# ML estimates for known or invented materials (not first-principles results)

ML-r²SCAN+rVV10 gives Na4CaSi2Te6 (C2) an effective mass of electrons of 0.64 m0. ML-r²SCAN with HSE06's shift gives amorphous Si23.6Zn7.7Bi5.5O63.2 (remark: a learned potential made the glass; this method failed a lab check) a predicted optical band gap Eg from the Tauc plot of 4.71 eV.